Properties predicted by machine learning

| Crystal | Space group | Case | Functional | Remark | Result |
|---|---|---|---|---|---|
| monoclinic AlAu2NiO6 | C2/c, No. 15 | Sn at the Al position | ML-r2SCAN with HSE06 band edges | further charges may be stable | (0/+) CTL above the VBM 1.8 eV |
| Mg12SeS3O8 | Imm2 | - | ML-r2SCAN+rVV10 | - | formation energy from the elements -2.4 eV atom⁻¹ |
| amorphous Si81Sc10Al9 oxynitride with 26% N | - | - | ML-r2SCAN | a learned potential made the glass | ΔE_form -2.4 eV atom⁻¹ |
| Be2GeO4 | Pc | - | ML-r2SCAN | - | formation energy from the elements -2.5 eV atom⁻¹ |
| tetragonal Au2ScSi2 | I4/mmm, No. 139 | - | ML-r2SCAN | without LO-TO splitting | highest Γ-point phonon frequency 488 cm⁻¹ |
| monoclinic V2Mg2O7 | C2/m, No. 12 | - | ML-r2SCANh | - | low-frequency dielectric constant 16 |
| In3Mo on top of a-ZrO2 | - | - | ML-r2SCAN | a learned potential made the glass; this method failed a lab check | gate electrode EWF 4.0 eV |
| MnGa(110)/SrMg2As2(0001) contact | - | - | ML-r2SCAN+rVV10 with HSE06 band edges | this method failed a lab check | Schottky barrier height for electrons 0.8 eV |
| RbAgO(110)/trigonal Si3N4(10-10) stack | - | - | ML-r2SCAN+rVV10 with HSE06 band edges | - | E_v(film) - E_v(substrate) -0.3 eV |
| S93Sb7 glass | - | - | ML-HSE06 | a learned potential made the glass | estimated electronic gap not counting tail states 2.9 eV |
| Al3Ni on amorphous ZrO2 with 7 O/nm² between them | - | - | ML-r2SCAN | a learned potential made the glass | unrelaxed interfacial separation energy per unit area 3.3 J/m^2 |
| orthorhombic Pt3K2S4 | Fmmm, No. 69 | migration of the K vacancy, ion charge: 2, path: the easiest | ML-HSE06 on a learned potential's paths | - | diffusion barrier 0.6 eV |
| monoclinic SnNi2GeF12 | C2, No. 5 | - | ML-r2SCAN | without LO-TO splitting | highest Γ-point phonon frequency 666 cm⁻¹ |
| MoAg | P4/mmm | (103) surface | ML-PBEsol | - | workfunction 4.4 eV |
| monolayer BiOCl on NiSi2(110) | - | - | ML-r2SCAN+rVV10 with HSE06 band edges | this method failed a lab check | Schottky barrier height for electrons -0.1 eV |
| Ba2Mo5Cu5 | Pmmm | - | ML-r2SCAN | - | formation energy from the elements 0.2 eV atom⁻¹ |
| TaSi2 contact to ZnO(10-10) | - | - | ML-r2SCAN with HSE06 band edges | this method failed a lab check | Schottky barrier height for electrons -0.2 eV |
| orthorhombic Zn9FeY2 | Immm, No. 71 | - | ML-r2SCAN | - | bulk modulus B_0 88 GPa |
| monoclinic Zn2MgSe3 | Cc, No. 9 | Co at the Mg position | ML-HSE06 | further charges may be stable | (0/+) CTL above the VBM 0.0 eV |
| CuGa3As2Te2 | P-4m2 | Mg on Cu's site | ML-r2SCAN+rVV10 with HSE06 band edges | further charges may be stable | (0/+) CTL above the VBM 0.9 eV |
| amorphous H75B14Na11 oxide | - | - | ML-r2SCAN+rVV10 | a learned potential made the glass | dens. 2.7 g/cm^3 |
| Cs2PuTa3O12 | R-3m | - | ML-r2SCAN+U | - | estimated electronic band gap 1.6 eV |
| R-3m Sb(0001) on R-3m NaHF2(01-12) | - | - | ML-r2SCAN+rVV10 with HSE06 band edges | this method failed a lab check | Schottky barrier height for electrons 3.8 eV |
| Hf(0001)/ZrSe2 monolayer contact | - | - | ML-r2SCAN+rVV10 | - | unrelaxed separation energy per unit area 2.4 J/m^2 |
| tetragonal CuBS2 | I-42d, No. 122 | Ni at the Cu position | ML-HSE06 | further charges may be stable | (-/0) CTL above the VBM 2.3 eV |
| tetragonal Ag2CoO2 | I41/amd, No. 141 | neutral Co vacancy, Co-rich limit | ML-r2SCAN | - | ΔE_f 2.5 eV |
| non-crystalline Co54Fe28B18 | - | - | ML-r2SCAN | a learned potential made the glass; the modulus is about 15% above a fully relaxed glass's | Young's modulus 175 GPa |
| Al2O3-CaO-B2O3 glass (molar ratio 43.9:48.5:7.6) | - | - | ML-r2SCAN+rVV10 | a learned potential made the glass | Young's modulus 93 GPa |
| rhombohedral Ag2Cu3Mg5La6 | R-3m, No. 166 | - | ML-r2SCAN | - | formation energy from the elements -0.1 eV atom⁻¹ |
| triclinic Mo3V8CoO32 | P1, No. 1 | - | ML-HSE06 | - | estimated electronic band gap 1.9 eV |
| rhombohedral Pt7SrBa2B2 | R-3m, No. 166 | - | ML-r2SCAN | - | unscreened plasma frequency 2.8 eV |
| Zr2Si(211) grown on YScO3(110) | - | - | ML-r2SCAN+rVV10 | this method failed a lab check | work of separation per unit area 2.0 J/m^2 |